Formula  Symmetry  System  Method  Result
RbK₂CeCl₆  P2₁/c  at T = 300 K  ML-r2SCAN+U+rVV10  phonon thermal conductivity of the isotopically pure crystal 0.60 W/(m·K)
Sr₂OsH₆  Fm3̄m  temperature: 300  ML-DFT (r2SCAN)  isotropic average of the lattice thermal conductivity tensor at 300 K without isotopic disorder (phonon Boltzmann equation, r2SCAN meta-GGA) 14.4 W/(m·K)
LiSr4B3N6  Im-3m  at 300 K  ML-DFT (r2SCAN)  phonon thermal conductivity of the isotopically pure crystal 3.5 W/(m·K)
Ag₂HgTiS₄  I4̄2m  -  ML-r2SCAN+rVV10  isotropic average of the lattice thermal conductivity tensor at 300 K without isotopic disorder (phonon Boltzmann equation, r2SCAN meta-GGA) 0.39 W/(m·K)
Sr₂ScInSe₅  Cmc2₁  at T = 300 K  ML-r2SCAN+rVV10  phonon thermal conductivity of the isotopically pure crystal 1.46 W/(m·K)
CuSeO₄·H₂O  C2/c  at T = 300 K  ML-r2SCAN+U  phonon thermal conductivity of the isotopically pure crystal 2.44 W/(m·K)
BaGe₃S₄  P2₁/m  -  ML-r2SCAN+rVV10  isotropic average of the lattice thermal conductivity tensor at 300 K without isotopic disorder (phonon Boltzmann equation, r2SCAN meta-GGA) 1.77 W/(m·K)
MgSe (magnesium selenide)  Fm3̄m  temperature: 300  ML-r2SCAN+rVV10  isotropic average of the lattice thermal conductivity tensor at 300 K without isotopic disorder (phonon Boltzmann equation, r2SCAN meta-GGA) 11.4 W/(m·K)
SrGa₂Te₄  P4/nbm  at T = 300 K  ML-r2SCAN+rVV10  phonon thermal conductivity of the isotopically pure crystal 1.93 W/(m·K)
MnGe₂O₄  Fd3̄m  at T = 300 K  ML-r2SCAN+U  phonon thermal conductivity of the isotopically pure crystal 7.8 W/(m·K)
KScO₂  R3̄m  -  ML-DFT (r2SCAN)  isotropic average of the lattice thermal conductivity tensor at 300 K without isotopic disorder (phonon Boltzmann equation, r2SCAN meta-GGA) 10.6 W/(m·K)
K₂Li₂B₂S₅  Pccm  at T = 300 K  ML-DFT (r2SCAN)  phonon thermal conductivity of the isotopically pure crystal 0.61 W/(m·K)